{"formula": "Ca–B–O–N glass (24.2 at.% Ca, 23.2 at.% B, 40 at.% O and 12.6 at.% N)", "xc": "ML-r2SCAN+rVV10", "remark": "a learned potential made the glass", "mass density [g/cm^3]": 2.71}
{"formula": "SrGeO3/PbSnO3 on NaNbO3(001)", "xc": "an ML model of a dielectric-dependent hybrid+SOC", "remark": "this method failed a lab check", "conduction band step from SrGeO₃ to PbSnO₃ [eV]": 1.43}
{"formula": "C14H18Cl3NO2S", "sg": "P21", "xc": "ML-r2SCAN+rVV10", "hole mass [m_e]": 12.9}
{"formula": "LaOF", "sg": "R-3m", "case": "Mg on La's site, in the growth that favours it most", "xc": "ML-r2SCAN with HSE06 band edges", "remark": "further charges may be stable", "defect formation energy E^f for a mid-gap Fermi level [eV]": 1.13}
{"formula": "ZrPd₃/AlGaN₂(000-1)", "xc": "ML-r2SCAN with HSE06 band edges", "remark": "this method failed a lab check", "n-type Schottky barrier [eV]": 2.00}
{"formula": "AlCr(BO3)2", "sg": "R-3", "case": "at 300 K", "xc": "ML-r2SCAN+U", "κ_L (isotopically pure) [W m-1 K-1]": 37}
{"formula": "Ag2BaSiTe2Se2", "sg": "C2", "case": "Ag vacancy", "xc": "ML-r2SCAN+rVV10 with HSE06 band edges", "remark": "further charges may be stable", "(0/-) charge transition level above the VBM [eV]": 0.02}
{"formula": "BiSnO₂", "sg": "No. 99", "xc": "ML-r2SCAN+rVV10", "formation energy [eV/atom]": -1.20}
{"formula": "FrNaZr2Hg7Se4F18", "sg": "P-1", "xc": "ML-DFT-r2SCAN", "hole mass [m_e]": 5.1}
{"formula": "YCoAu2", "sg": "Cmcm", "case": "neutral Co vacancy, Co-rich", "xc": "ML-DFT-r2SCAN", "formation energy E_f [eV]": 0.34}
{"formula": "crystalline OsTa/a-HfO₂", "xc": "ML-DFT-r2SCAN", "remark": "a learned potential made the glass", "unrelaxed interfacial separation energy per unit area [J m⁻²]": 3.67}
{"formula": "SiSe2", "sg": "P21/c", "case": "P on Si's site", "xc": "ML-DFT-HSE06", "remark": "further charges may be stable", "(+/0) charge transition level above the VBM [eV]": 1.78}
{"formula": "β-Al1.5In0.5O3/β-AlGaO3 on β-In2O3(−201)", "xc": "an ML model of a dielectric-dependent hybrid+SOC", "remark": "this method failed a lab check", "valence band step from β-AlGaO₃ to β-Al₁.₅In₀.₅O₃ [eV]": -0.10}
{"formula": "Ti₂N/ZnO(10-10)", "xc": "ML-r2SCAN with HSE06 band edges", "remark": "this method failed a lab check", "n-type Schottky barrier [eV]": -0.11}
{"formula": "P4mm PbTiO3(210) on Pnma BiCuS2(100)", "xc": "ML-r2SCAN+rVV10", "remark": "this method failed a lab check", "W_sep [J m⁻²]": 0.87}
{"formula": "RaAl4SiN6", "sg": "P21", "xc": "ML-DFT-r2SCAN", "formation energy [eV/atom]": -1.44}